- Ru(As) alloy at 700 K: ML-r²SCAN Gibbs free energy of grain boundary segregation -0.94 eV
- amorphous Hf97N3 oxide: ML-r²SCAN (remark: a learned potential made the glass) static dielectric constant 19.2
- Er5Si3 on InGaAs2(110): ML-r2SCAN with HSE06 band edges (remark: this method failed a lab check; 4f levels left out) Schottky barrier to the conduction band -0.18 eV
- NaYb8Cu3(AsO4)7(SO4) (space group #1): ML-r2SCAN+U (remark: without LO-TO splitting) highest-frequency Γ mode without LO–TO splitting 968 1/cm
- RbUS3 (space group #221), Vac_S[0], S-rich: ML-r2SCAN+rVV10 formation energy E_f 2.14 eV
- ordered Na0.5Li0.5F(101) (space group #62): ML-r2SCAN+rVV10 surface energy σ 0.61 J/m²
- Mg4SnO2 (space group #62): ML-r²SCAN G-modulus 36.5 GPa
- SmPd2Ge2 (space group #139), pair of Ge_Pd and Pd_Ge antisite defects, charge: 0: ML-r²SCAN swap energy ΔE_swap for two nearby atoms 1.50 eV
- LaAg2Al (space group #62): ML-r²SCAN formation energy from the elements -0.33 eV/atom
- Cs2K2BeH12N6 (space group #43): ML-r²SCAN effective mass of a hole (m*h) 8.7 m_0
- single-layer ZrS3 on a Sc (10-10) electrode: ML-r2SCAN+rVV10 with HSE06 band edges (remark: this method failed a lab check) Schottky barrier to the conduction band -0.04 eV
- BaSn2S4 (space group #11): ML-r²SCAN bulk modulus K 32.0 GPa
- Co (0001) in contact with C-terminated Ti3AlC (111): ML-r2SCAN+rVV10 (remark: this method failed a lab check) ideal work of separation 4.64 J/m²
- amorphous aluminum zirconium hafnium tantalum oxide (Zr/(Al+Zr+Hf+Ta) = 0.32, Hf/(Al+Zr+Hf+Ta) = 0.17, Ta/(Al+Zr+Hf+Ta) = 0.11): ML-r2SCAN with HSE06's shift (remark: a learned potential made the glass; this method failed a lab check) predicted Tauc gap 5.13 eV
- SbInHf2O8 (space group #3): ML-r²SCAN formation energy from the elements -2.74 eV/atom
- MnNb10GaB7 (space group Pma2): ML-r²SCAN G-modulus 159 GPa